Estimated by a model fitted to DFT

Within estimated HSE06, a complex of an As_O substitution and an extra, interstitial nickel atom in baddeleyite-type HfO2 (remark: shallow levels aren't counted) is found to have a ε(-1/-2) above the valence band maximum of 5.55 eV.